Rough figures, taken from calculations and perturbed at random.

The approximate HSE06 functional places the transition level above valence band (-3/-4) for the Zr–C complex (ZrAl–CAl) in alpha-aluminum(III) oxide (R-3c) (remark: C_Al–Zr_Al(-3) has rearranged away from the named sites; the host may rearrange around C_Al–Zr_Al(-3); C_Al–Zr_Al(-4) has rearranged away from the named sites; the host may rearrange around C_Al–Zr_Al(-4)) at about 5.85 eV.
The predicted transition level above valence band (0/-1) for the Si–Hf complex (SiN–HfSi) in beta-trisilicon tetranitride (P6_3/m), using approximate r²SCAN, is 2.6 eV.
The approximate HSE06 prediction for the transition level above valence band (-1/-2) of Mo on W's site next to a vacancy of W in 2H-WS2 (P63/mmc) is about 0.6 eV.
When F on O's site next to Hf on Al's site in theta-Al2O3 (C2/m) is treated with approximate HSE06, the transition level above valence band (-1/-2) is 6.17 eV.
Within approximate PBE0, the transition level above valence band (+1/0) for the O–Si complex (O_{i}–Si_{Hf}) in baddeleyite-type hafnium(IV) oxide comes to 1.4 eV.
Note on the H–Ca complex (H_{i}–Ca_{Hf}) in baddeleyite-type hafnium(IV) oxide (remark: the host may rearrange around Ca_Hf–H_i(+2); the host may rearrange around Ca_Hf–H_i(+1)): transition level above valence band (+2/+1) with approximate HSE06 is 0.33 eV.
For a system consisting of the Mg–C complex (MgHf–CO) in hafnium(IV) oxide (Pca2_1), the approximate PBE0 transition level above valence band (+4/+2) is 2.63 eV.
The predicted transition level above valence band (+1/0) for the Y–F complex (YHf–FO) in ordered Hf0.5Zr0.5O2 (Pc, an ordered alloy), using approximate HSE06, is 0.0 eV.
The approximate r²SCAN functional places the transition level above valence band (+1/0) for the F–La complex (F_{i}–La_{Ca}) in cubic calcium difluoride at about 0.48 eV.
For the H–N complex (H_{i}–N_{B}) in h-boron nitride (P6_3/mmc) (remark: the host may rearrange around N_B–H_i(-1)), the transition level above valence band (-1/-2) expected from approximate PBE0 is 5.05 eV.
